Estimated by a model fitted to DFT

Fm-3m Co2MnGe(100) on Pnma LaAsTe(001) by ML-r2SCAN+rVV10 (remark: this method failed a lab check: work of separation) → work of separation 2.3 J/m²
I4/mmm NbPd3(101) on Cmcm TaB(111) by ML-r2SCAN+rVV10 → work of separation 4.8 J/m²
La(111)/K-terminated KMgF3(001) (cubic perovskite type) interface by ML-r2SCAN+rVV10 (remark: this method failed a lab check: a work of adhesion's change between two substrates) → work of separation 0.5 J/m²
Fm-3m AgBr(110) on P2_12_12_1 BeO2H2(001) by ML-r2SCAN+rVV10 → work of separation 0.3 J/m²
R-3m PtCoO2(01-12) on Pmmn Cu3Ge(100) by ML-r2SCAN+rVV10 → work of separation 2 J/m²
Fm-3m HfN(100) on P63/mmc Tc(0001) by ML-r2SCAN+rVV10 → work of separation 3.6 J/m²
Fm-3m Pb(100) on Pm-3m Ti3InN(100) by ML-r2SCAN+rVV10 → work of separation 1.8 J/m²
Pnma SrZnO2(001) on F-43m GaN(111)A by ML-r2SCAN+rVV10 → work of separation 2.7 J/m²
Pm-3m YPd3(100) on Pnma SrHfO3(101) by ML-r2SCAN+rVV10 (remark: this method failed a lab check: work of separation) → work of separation 2.5 J/m²
Pm-3m HoHg(110) on Cmcm TaB(001) by ML-r2SCAN+rVV10 → work of separation 3 J/m²
Fm-3m Co2FeAl(111) on P6_3/mmc InGaO3(10-10) by ML-r2SCAN+rVV10 (remark: this method failed a lab check: work of separation) → work of separation 1.8 J/m²
P63/mmc Ti2InN(0001) on P63/mmc Co(10-10) by ML-r2SCAN+rVV10 → work of separation 5 J/m²
Fd-3m HfW2(100) on Pnma GeS(001) by ML-r2SCAN+rVV10 (remark: this method failed a lab check: work of separation) → work of separation 3.3 J/m²
P6_3/mmc Mg(10-11) on C2/c SrGa4O7(100) by ML-r2SCAN+rVV10 (remark: this method failed a lab check: work of separation) → work of separation 2.1 J/m²
P-6m2 WC(10-10) on R-3m KTbS2(0001) by ML-r2SCAN+rVV10 (remark: this method failed a lab check: work of separation) → work of separation 0.4 J/m²
R-3m Ba3V2O8(01-12) on F-43m CuBr(110) by ML-r2SCAN+rVV10 → work of separation 0.6 J/m²
Fm-3m TiN(100) on Fm-3m Rb2S(111) by ML-r2SCAN+rVV10 (remark: this method failed a lab check: work of separation) → work of separation 0.3 J/m²
P6/mmm HfB2(10-11) on P6_3/mmc Ru(10-10) by ML-r2SCAN+rVV10 → work of separation 4.7 J/m²
Pm-3m TiTc(111) on Cmcm DyCl3(010) by ML-r2SCAN+rVV10 (remark: this method failed a lab check: work of separation) → work of separation 1.2 J/m²
Cmcm ZrSi(010) on P2_13 RhSi(110) by ML-r2SCAN+rVV10 → work of separation 2.5 J/m²
Ca(001) on TiAl-ended Ti3AlC(111) (antiperovskite structure) by ML-r2SCAN+rVV10 (remark: this method has passed no lab check, and failed one on pairs that react) → work of separation 1.8 J/m²
Fd-3m La2Hf2O7(110) on P2_1/c SrNb2O6(010) by ML-r2SCAN+rVV10 → work of separation 1.4 J/m²
Fm-3m Pd(100) on R-3m SrCN2(01-12) by ML-r2SCAN+rVV10 (remark: this method failed a lab check: work of separation) → work of separation 1.2 J/m²
Pm-3m TmAu(110) on Pa-3 CuS2(110) by ML-r2SCAN+rVV10 → work of separation 2.9 J/m²
CuPd(110)/Ta-terminated TaB2(0001) (aluminium diboride type) interface by ML-r2SCAN+rVV10 (remark: this method has passed no lab check, and failed one on pairs that react) → work of separation 4.8 J/m²
Pbam Ca2SnO4(010) on R-3 CaSnO3(0001) by ML-r2SCAN+rVV10 → work of separation 1.2 J/m²
P4_2/mnm ZnF2(101) on P-42_1m AgYTe2(100) by ML-r2SCAN+rVV10 → work of separation 0.9 J/m²
Pnnm PtGe2(010) on Fd-3m LaNi2(100) by ML-r2SCAN+rVV10 → work of separation 2.7 J/m²
Cmce Ga(111) on I4/mmm Ba2SnO4(001) by ML-r2SCAN+rVV10 (remark: this method failed a lab check: work of separation) → work of separation 1.1 J/m²
R-3m RbErO2(0001) on P6_3mc AlN(10-10) by ML-r2SCAN+rVV10 → work of separation 0.4 J/m²
P21/m V2O5(001) on R-3m Ba2NF(0001) by ML-r2SCAN+rVV10 → work of separation 1.1 J/m²
Zn(0001)/ZrO2(101) (tetragonal zirconia structure) interface by ML-r2SCAN+rVV10 (remark: this method failed a lab check: a work of adhesion's change between two substrates) → work of separation 0.5 J/m²